According to ML-r²SCAN, trigonal Mg₄Zr₂Al₄GaAg (space group #156) has a phonon-limited resistivity at 300 K of 27.9 μΩ cm.
According to ML-r²SCAN, the amorphous SiO₂/HfO₂ interface modified by an oxide layer of 75 at.% Y and 25 at.% Eu on a cation basis (remark: a learned potential made the glass; this method failed a lab check; the HfO2 is largely crystalline) has a threshold shift of -0.406 V.
According to ML-r2SCAN+rVV10, hexagonal cadmium sulfide (101̄0) covered by barium zirconate (100) (remark: this method failed a lab check) has a work of separation of 0.77 J/m².
According to ML-r²SCAN, cubic K₃Li₄Ca₄Zn₄InF₂₄ (space group #215) has a bulk modulus of 73 GPa.
According to ML-r²SCAN, the Ir host with Al solute at T = 650 K has a free energy of segregation to grain boundaries of -0.24 eV.
According to ML-r²SCAN, monoclinic Mn₄Be₉V₃Co₈ (space group #11) has a predicted band gap of 0.00 eV.
At the ML-r2SCAN, quasi-harmonic to first order level, orthorhombic YIn₃Sb₄O₁₆ (space group #47) shows a mean linear thermal expansion at 300 K by r2SCAN of 4.5 10⁻⁶/K.
At the ML-r2SCAN with HSE06 band edges level, MgIn/3C-SiC (001) (remark: this method failed a lab check) shows an electron barrier of 0.39 eV.
According to ML-r²SCAN, a-La₀.₄₄Ta₀.₃₆Hf₀.₁₄Al₀.₀₆Ox (remark: a learned potential made the glass) has a static dielectric constant of 20.7.
According to ML-r²SCAN, YSiB2O5N (space group P-1) (at 300 K) has an isotopically pure lattice thermal conductivity of 8.9 W/(m K).
According to ML-r2SCAN with HSE06 band edges, the point defect Al_Mg in trigonal CaMg₂N₂ (calcium magnesium nitride) (space group #164) (at the allowed chemical potentials that minimize its formation energy) (remark: further charges may be stable) has a formation energy with Fermi level in mid gap of 0.00 eV.
According to an ML model of a dielectric-dependent hybrid + spin-orbit coupling, the junction between β-(Al₀.₇₅In₀.₂₅)₂O₃ and β-(Al₀.₆₂₅Ga₀.₃₇₅)₂O₃, strained to β-Al₂O₃ (010) (remark: this method failed a lab check) has an electron barrier from the first layer into the second of 0.65 eV.